# Properties predicted by machine learning for known or invented materials

interface between copper (001) and yttrium fluoride (111) (β-YF3 type) | ML-r²SCAN+rVV10 with HSE06 band edges | n-type Schottky barrier: 4.0 eV
interface between tin (100) and lithium fluoride (001) (rock salt type) | ML-r²SCAN+rVV10 with HSE06 band edges | n-type Schottky barrier: 6.2 eV
interface between ruthenium aluminide (110) and potassium chloride (110) (rock salt type) | ML-r²SCAN+rVV10 with HSE06 band edges | n-type Schottky barrier: 2.4 eV
interface between magnesium (0001) and Zr-terminated strontium zirconate (101) (orthorhombic perovskite type) | ML-r²SCAN+rVV10 with HSE06 band edges | n-type Schottky barrier: 1.0 eV